# ML estimates for possibly hypothetical materials (not calculations)

We ran ML-r2SCAN with HSE06 band edges on N at the C position in Ba2CBi in Pbam (remark: further charges may be stable) and found that its donor level (0/+1) above E_v is 0.7 eV.

We ran ML-r2SCAN and HSE06 on Hg3V2O6 in P21/c and found that its clamped-ion dielectric permittivity ε(∞) is 5.6.

We ran ML-r2SCAN+rVV10 on Pm-3m NiAl(110) on Fm-3m TbAs(100) (remark: this method failed a lab check) and found that its interface separation energy is 1.5 J/m^2.

When glassy Y2O3-doped In2O3 (16 mol% Y2O3) is calculated with ML-r2SCAN (remark: a learned potential made the glass), the static relative permittivity is 16.

When UP2O8I in C2/m is calculated with ML-r2SCAN, without spin-orbit coupling, averaged at 300 K, over all directions, the ⟨m_h*⟩ is 5 m_e.

We ran ML-r2SCAN on ReRuIr2 in Cmcm and found that its bare plasma frequency ω_pl is 5.7 eV.

We ran ML-r2SCAN on a Zr2Pd contact to In2AsP (110) and found that its interfacial energy is -0.7 J/m^2.

We ran ML-r2SCAN with HSE06 band edges on N at the O position in La2Hf2O7 in Fd-3m (in the growth that favours it most) (remark: further charges may be stable) and found that its defect formation energy at mid-gap is 1.0 eV.